Estimates for ideal, clean interfaces

ML-estimated r2SCAN+rVV10 gives tetragonal V5Si3(101) with a hexagonal Be(0001) overlayer a work of separation W_sep of 3.3 J m⁻².